Machine-learning estimates, not calculations

At the ML-estimated HSE06 level, a Be_Si-Zn_Si pair in 3C-SiC (F-43m) shows a binding energy (positive if they attract) (between neutral defects) of 0.48 eV.
According to ML-predicted HSE06, an Ag_Mo-F_S pair in molybdenite (MoS2) (P63/mmc) has a binding energy (positive if they attract) (Ag_Mo(-2) + F_S(0) → Ag_Mo–F_S(-2)) of 1.64 eV.
At the ML-HSE06 level, Si on La's site next to interstitial K in hexagonal La2O3 (P-3m1) shows a binding energy (positive if they attract) (Fermi level at the conduction band's bottom) of 0.36 eV.
According to ML-predicted HSE06, interstitial Cu next to interstitial Li in monoclinic HfO2 (P21/c) has a binding energy (positive if they attract) (Cu_i(+1) + Li_i(+1) → Cu_i–Li_i(+2)) of 0.01 eV.
According to surrogate HSE06, a pair made of In replacing Ga and the vanadium interstitial in β-Ga2O3 (C2/m) has a binding energy (positive if they attract) (between neutral defects) of 0.16 eV.
At the ML-HSE06 level, an Al_Zr-P_O pair in monoclinic ordered Hf0.5Zr0.5O2 (Pc) (ordered alloy) shows a binding energy (positive if they attract) (between neutral defects) of 3.07 eV.
According to ML-HSE06, a Ga_Hf-W_Hf pair in tetragonal HfSiO4 (I41/amd) has a binding energy (positive if they attract) (Fermi level at the valence band's top) of -0.21 eV.
At the ML-estimated HSE06 level, a C_Ge-Be_i pair in Ge shows a binding energy (positive if they attract) (Fermi level at mid-gap) of 0.93 eV.
According to surrogate HSE06, a B_Al-Mn_Al pair in AlN has a binding energy (positive if they attract) (B_Al(0) + Mn_Al(+2) → B_Al–Mn_Al(+2)) of 0.45 eV.
According to estimated HSE06, a Li_i-Li_i pair in zinc blende Si0.5Ge0.5 (ordered alloy) has a binding energy (positive if they attract) (between neutral defects) of 0.06 eV.
At the ML-predicted HSE06 level, a Cl_O-Na_i pair in baddeleyite (ZrO2) shows a binding energy (positive if they attract) (Fermi level at the conduction band's bottom) of 0.38 eV.
At the ML-HSE06 level, a Hf_Ga-Si_Ga pair in GaAs shows a binding energy (positive if they attract) (between neutral defects) of -0.22 eV.
According to ML-estimated HSE06, a Hf_Zn-S_O pair in ZnO has a binding energy (positive if they attract) (Hf_Zn(+2) + S_O(0) → Hf_Zn–S_O(+2)) of -0.25 eV.
According to ML-estimated HSE06, a Na_Sn-Mn_i pair in alpha-SnO has a binding energy (positive if they attract) (Fermi level at mid-gap) of 1.06 eV.
At the ML-estimated HSE06 level, a Se_S-Va_S pair in zinc blende ZnS shows a binding energy (positive if they attract) (Se_S(0) + v_S(-2) → Se_S–v_S(-2)) of 0.3 eV.
At the estimated HSE06 level, an Al_Si-Cd_Si pair in low quartz (SiO2) shows a binding energy (positive if they attract) (Al_Si(+1) + Cd_Si(+1) → Al_Si–Cd_Si(+2)) of 1.07 eV.
At the estimated HSE06 level, S on O's site next to Sr on Mg's site in MgO (Fm-3m) shows a binding energy (positive if they attract) (Fermi level at mid-gap) of 0.03 eV.
According to surrogate HSE06, Ag on Ga's site next to Hf on Ga's site in wurtzite GaN (P63mc) has a binding energy (positive if they attract) (Ag_Ga(-2) + Hf_Ga(+1) → Ag_Ga–Hf_Ga(-1)) of 1.07 eV.
At the ML-predicted HSE06 level, a C_Zr-N_i pair in zircon-type ZrSiO4 shows a binding energy (positive if they attract) (between neutral defects) of 2.25 eV.
According to ML-predicted HSE06, a Nb_Al-Y_Al pair in alpha-Al2O3 (R-3c) has a binding energy (positive if they attract) (between neutral defects) of 0.31 eV.
At the ML-HSE06 level, Nb on In's site next to Y on In's site in CuAu-I ordered InGaAs2 (P-4m2) (an ordered alloy) shows a binding energy (positive if they attract) (Nb_In(0) + Y_In(0) → Nb_In–Y_In(0)) of 0.1 eV.
At the estimated HSE06 level, Mg on Si's site next to Re on Si's site in beta-Si3N4 (P63/m) shows a binding energy (positive if they attract) (Fermi level at the conduction band's bottom) of -1.74 eV.
At the estimated HSE06 level, Sn on Ga's site next to Y on Zn's site in InGaZnO4 (P2/m) (an ordered alloy) shows a binding energy (positive if they attract) (Sn_Ga(+1) + Y_Zn(+1) → Sn_Ga–Y_Zn(+2)) of -0.29 eV.
At the estimated HSE06 level, a Mo_In-Ta_In pair in bixbyite In2O3 (Ia-3) shows a binding energy (positive if they attract) (Mo_In(+1) + Ta_In(+2) → Mo_In–Ta_In(+3)) of -0.57 eV.